Estimates, from a fitted model

# ML-estimated E_g [electronvolts]; ML-estimated maximum zone-centre phonon frequency [cm⁻¹]; ML-estimated shear modulus [GPa]; ML-estimated Debye temperature [K]
YIO: 4.64 520 23.6 223
Tl2Ge3AgS6: 2.06 410 13.0 179
Tm2FeS4: 1.59 360 30.7 277
SrI1.83Br0.17 [Pbca]: 5.29 140 10.0 144
La3W(FO2)3: 3.94 880 47.8 349
CaFeSN: 1.02 670 35.9 373
Al5As3Se3 [Pmm2]: 2.18 430 27.6 298
CdTeO4 [P2/m]: 3.04 770 47.2 354
CsGe5NO12: 4.12 1200 31.8 365
TlSbAs2Se6: 1.21 280 11.6 156
EuV2AlO8: 2.85 990 51 454
SnI0.4O1.6: 2.37 690 35.1 288
AlSmSe3: 2.06 360 26.4 241
CuGa0.7In0.3Se2: 1.40 250 26.8 247
LiZn0.85Ca0.15As: 1.40 360 42.0 367
YNO4: 4.64 1300 34.8 434
In0.9Fe0.1O: 1.47 580 43.4 326
AgGa0.51In0.49Te2: 1.13 200 16.1 169
Sb0.17Bi0.83IS: 1.61 300 11.8 138
AgBa2AlSe4: 2.38 340 20.3 202
Nb2GeTe4: 0.23 270 31.6 210
Zn0.81Mg0.19WO4: 3.80 910 53 384
Ba6Cr4B13.9N0.1O33: 2.99 1400 37.5 422
ZnIn2Se1.5Te2.5: 1.51 210 18.0 189